Machine-learning estimates, not calculations

## I41md NbP (001)/Pm-3n V3Si (100) junction
surrogate r2SCAN+rVV10 results
work of separation (WoS): 5.2 J/m^2

## Fm-3m Ni (111)/Im-3m V (111) junction
surrogate r2SCAN+rVV10 results
work of separation (WoS): 4.9 J/m^2

## Pt(001) on LaInO3(001) (orthorhombic perovskite structure)
surrogate r2SCAN+rVV10 results
remark: this method failed a lab check: a work of adhesion's change between two substrates
interfacial cleavage energy: 1.8 J/m^2

## P-3m1 BaMg2P2(0001) on Fm-3m RbF(100)
surrogate r2SCAN+rVV10 results
work of separation (WoS): 0.7 J/m^2

## P63/mcm Zr5Si3(0001) on Pm-3m NiAl(111)
surrogate r2SCAN+rVV10 results
work of separation (WoS): 3.7 J/m^2

## Pm-3m FeNi3(111) on P-3m1 TiSe2(0001)
surrogate r2SCAN+rVV10 results
work of separation (WoS): 1.5 J/m^2

## I-42d AgGaTe2 (110)/P42/mnm TiO2 (100) junction
surrogate r2SCAN+rVV10 results
work of separation (WoS): 0.5 J/m^2

## Pm-3m YbIn (111)/Fm-3m K2O (110) junction
surrogate r2SCAN+rVV10 results
remark: this method failed a lab check: work of separation
work of separation (WoS): 1.3 J/m^2

## P4/mmm MnGa(001) on F-43m ScPtSb(100)
surrogate r2SCAN+rVV10 results
remark: this method failed a lab check: work of separation
work of separation (WoS): 2.5 J/m^2

## P4/mmm FePd (101)/P63/mmc Lu (0001) junction
surrogate r2SCAN+rVV10 results
work of separation (WoS): 3.7 J/m^2

## P-6m2 WC (10-10)/Pmmn Cu3Sn (100) junction
surrogate r2SCAN+rVV10 results
work of separation (WoS): 2.7 J/m^2

## Pm-3m HoTl (100)/P-4m2 Si3Ge (112) [diamond structure (110)] junction
surrogate r2SCAN+rVV10 results
remark: this method failed a lab check: work of separation
work of separation (WoS): 3.1 J/m^2

## Fm-3m HoTe (100)/Fm-3m YSb (100) junction
surrogate r2SCAN+rVV10 results
work of separation (WoS): 1.2 J/m^2

## Pmc21 AlGaN2 (100) [wurtzite (11-20)]/R-3c Cr2O3 (01-12) junction
surrogate r2SCAN+rVV10 results
work of separation (WoS): 3.7 J/m^2

## R-3m CaUO4(01-12) on P63/mmc YCuO2(11-20)
surrogate r2SCAN+rVV10 results
work of separation (WoS): 1.2 J/m^2

## Imma Zn2SnO4(011) [spinel (111)] on P2/c YTaO4(010)
surrogate r2SCAN+rVV10 results
work of separation (WoS): 1.5 J/m^2

## Pnma Na2S5 (001)/Pnma MoO3 (100) junction
surrogate r2SCAN+rVV10 results
work of separation (WoS): 0.5 J/m^2

## I4/mcm CuAl2 (101)/Fm-3m Au (100) junction
surrogate r2SCAN+rVV10 results
work of separation (WoS): 2.9 J/m^2

## P6/mmm LaZn5 (11-21)/I4/mmm Ba2ZnN2 (101) junction
surrogate r2SCAN+rVV10 results
remark: this method failed a lab check: work of separation
work of separation (WoS): 1.3 J/m^2

## I-42d CuAlS2 (110)/Fm-3m CsH (100) junction
surrogate r2SCAN+rVV10 results
work of separation (WoS): 0.6 J/m^2

## Cmme Pb2OClF (010)/R3m CsGeI3 (11-20) junction
surrogate r2SCAN+rVV10 results
work of separation (WoS): 0.3 J/m^2

## Cmcm Hf3AlN (001)/Fm-3m ZrN (100) junction
surrogate r2SCAN+rVV10 results
work of separation (WoS): 2.5 J/m^2

## C2/c Ba2ZnO3 (001)/Pnma SrHfO3 (010) junction
surrogate r2SCAN+rVV10 results
work of separation (WoS): 1.8 J/m^2

## Fd-3m Si (111)/I41/a SrZnF4 (112) junction
surrogate r2SCAN+rVV10 results
work of separation (WoS): 1.6 J/m^2

## Pnma HfSi (001)/Fm-3m DyH2 (110) junction
surrogate r2SCAN+rVV10 results
work of separation (WoS): 1.8 J/m^2

## Fm-3m Li3Sb (110)/Fd-3m C (111) junction
surrogate r2SCAN+rVV10 results
work of separation (WoS): 2.5 J/m^2

## OsB2 (110)–Mg (0001) interface
surrogate r2SCAN+rVV10 results
remark: this method has passed no lab check, and failed one on pairs that react
interfacial cleavage energy: 2.5 J/m^2

## CuZn(110) on GeO2(0001) (quartz structure)
surrogate r2SCAN+rVV10 results
remark: this method failed a lab check: a work of adhesion's change between two substrates
interfacial cleavage energy: 0.4 J/m^2

## Fddd RuAl2(001) on Fm-3m PbTe(111)
surrogate r2SCAN+rVV10 results
work of separation (WoS): 1 J/m^2

## P6/mmm LaGa2(10-11) on P42/mnm GeO2(110)
surrogate r2SCAN+rVV10 results
remark: this method failed a lab check: work of separation
work of separation (WoS): 1.5 J/m^2

## Fd-3m ZrW2 (110)/Fd-3m SrPd2 (110) junction
surrogate r2SCAN+rVV10 results
work of separation (WoS): 4 J/m^2

## P4/mmm CuAu (110)/Fddd TiGe2 (010) junction
surrogate r2SCAN+rVV10 results
work of separation (WoS): 2.4 J/m^2